Neither calculated nor measured, every value below is a machine-learned model's estimate of what the named method would find. Some random noise has been added.

For Sn substituting for Si at the interface that SiGe(001) forms with a-Dy₀.₉Si₀.₁O₁.₅₅ (remark: an idealized interface; a learned potential made the glass), the interfacial segregation energy (energy at the preferred interface site, taking the semiconductor interior as zero) at the ML-DFT-r2SCAN level of theory is about -0.2 eV.
For the segregation energy per dopant atom of one Au atom in an interstitial position where Nb₃Pt (relaxed from COD 1538015) meets Si(110) (remark: an idealized interface), ML-DFT-r2SCAN yields -2.5 eV.
Property: segregation energy (final minus initial energy as the dopant leaves the semiconductor interior for the best interface site); system: the vanadium interstitial where V₃Ge meets Si(110) (remark: an idealized interface); ML-DFT-r2SCAN value: -2.4 eV.
In the ML-DFT-r2SCAN description of a single Na interstitial at the Si(110) face beneath a layer of HfRu (remark: an idealized interface), the segregation energy (dopant energy at the best interface site minus that inside the semiconductor) is -1.14 eV.
For an extra S atom between lattice sites in the interfacial region of Mg/Si(110) (remark: an idealized interface), the segregation energy (final minus initial energy as the dopant leaves the semiconductor interior for the best interface site) at the ML-DFT-r2SCAN level of theory is -3.8 eV.
This section concerns an interface between Ag and Ge(110) containing Zn at a site normally held by Ge (remark: an idealized interface), whose interfacial segregation energy (energy at the preferred interface site, taking the semiconductor interior as zero) in ML-DFT-r2SCAN is about -0.3 eV.
With exchange and correlation described by ML-DFT-r2SCAN, the dopant segregation energy for an interstitial Zn atom at the interface that Si(001) forms with Hf₅Ge₃ (remark: an idealized interface) is -2.3 eV.
Estimated bulk-to-interface segregation energy for an interface between a-Dy₀.₆Hf₀.₄O₁.₇ and SiGe₃(001) containing Na at an interstitial site (remark: an idealized interface; a learned potential made the glass) (ML-DFT-r2SCAN): about -3.8 eV.
For the segregation energy for one W atom in an interstitial position at an interface site in the a-Y₀.₈Al₀.₂O₁.₅/Si(001) stack (remark: an idealized interface; a learned potential made the glass), the ML-DFT-r2SCAN value is about -0.1 eV.
In the ML-DFT-r2SCAN description of interstitial Fe at an interface site in the PtGa₂/SiGe(110) stack (remark: an idealized interface), the solute segregation energy (energy with the dopant at its preferred interface site less that with it in the semiconductor) is -2.1 eV.
Result for the Li interstitial where ScNiSi (relaxed from COD 1523283) meets Si(111) (remark: an idealized interface), ML-DFT-r2SCAN level, segregation energy per atom (most stable interface position minus a position inside the semiconductor): about 0.2 eV.
Question: For substitutional In at the interface of Au₂Ga on Si(110) (remark: an idealized interface), what is the minimum segregation energy (interface minus semiconductor interior, at the most favourable site) in ML-DFT-r2SCAN? Answer: -1.00 eV.
